{"compound": "Sr2Pd3NiGa4 intermetallic", "space_group": "P-4m2", "method": "ML-r²SCAN", "predicted band gap [eV]": 0.0}
{"compound": "lead thulium oxide (PbTm2O4)", "space_group": "Pnma", "system": "Pb–Tm antisite pair, charge: 0", "method": "ML-r²SCAN", "energy to exchange two nearby atoms [eV]": 1.5}
{"compound": "Fe(110)/Ti-terminated Ti2AlN(0001) interface", "method": "ML-r²SCAN+rVV10", "remark": "this method failed a lab check", "work of separation [J/m²]": 5.2}
{"compound": "Mo(110) on Sr2B2O5(001)", "method": "ML-r²SCAN+rVV10 with HSE06 band edges", "remark": "this method failed a lab check", "electron barrier [eV]": 1.7}